# Estimates from a network trained on simulations for materials that may not exist (not calculations)

Calculations on amorphous Ge14S8Sn51Te27 with ML-r2SCAN+rVV10 (remark: a learned potential made the glass) yield a Young's modulus of 34.5 GPa.

Calculations on amorphous Mo95Si5 oxide with ML-r2SCAN+rVV10 (remark: a learned potential made the glass) yield a Young's modulus of 41.1 GPa.

With ML-r2SCAN+rVV10, we obtain for amorphous Sr73Hf27 oxide (remark: a learned potential made the glass) a Young's modulus of 66 GPa.

Calculations on amorphous As27Ge41Te32 with ML-r2SCAN+rVV10 (remark: a learned potential made the glass) yield a Young's modulus of 33.6 GPa.

With ML-r2SCAN+rVV10, we obtain for amorphous N42Ni58 (2.360 g/cc) (remark: a learned potential made the glass) a Young's modulus of 138 GPa.

With ML-r2SCAN+rVV10, we obtain for amorphous Ti0.42Al0.39Zr0.19OxNy (N/(N+O) = 0.4) (remark: a learned potential made the glass) a Young's modulus of 160 GPa.

With ML-r2SCAN+rVV10, we obtain for amorphous Ge20Se42Sn38 (remark: a learned potential made the glass) a Young's modulus of 31.7 GPa.

With ML-r2SCAN+rVV10, we obtain for amorphous Se40Zr27Nb17Ga16 oxide (remark: a learned potential made the glass) a Young's modulus of 64 GPa.